1. monoclinic Ga4Sr3Ge2 (C2/m, #12): ML-DFT (r2SCAN) predicted electronic band gap 0.00 eV
2. orthorhombic NbWBr4 (Cmc2_1, #36): ML-DFT (r2SCAN) predicted electronic band gap 1.15 eV
3. tetragonal MnNaK2F6 (I4/mmm, #139): ML-r²SCAN+U CBM effective mass 5.4 m₀
4. monolayer MoTe2 supported on VTe2: ML-r²SCAN+rVV10 with HSE06 band edges (remark: this method failed a lab check) electron injection barrier 1.02 eV
5. tetragonal AgBa2TeF5 (I4/mmm, #139): ML-DFT (r2SCAN) (remark: without LO-TO splitting) highest optical phonon frequency at Γ 372 cm⁻¹
6. interface between VB2 and Si (100): ML-r²SCAN with HSE06 band edges (remark: this method failed a lab check) electron injection barrier 0.50 eV
7. CuAl2-type Cr2B (211): ML-DFT (r2SCAN) γ_surf 3.53 J m⁻²
8. monolayer MoSSe (Se side down) on Au(111): ML-r²SCAN+rVV10 work of adhesion W_adh for rigid separation 0.63 J m⁻²
9. hexagonal NbNaF6 (P6_3, #173): ML-hybrid DFT (HSE06) predicted electronic band gap 7.82 eV
10. rhombohedral As (R-3m, #166), dilute Sr solute: ML-r²SCAN+rVV10 solution energy relative to the elemental solute -0.75 eV
11. Na (110) on an Al-terminated Nb2AlC (0001) substrate: ML-r²SCAN+rVV10 (remark: this method failed a lab check) work of separation W_sep 1.17 J m⁻²
12. monoclinic CuMg2Se6I5Br (C2/c, #15): ML-r²SCAN+rVV10 CBM effective mass 6.4 m₀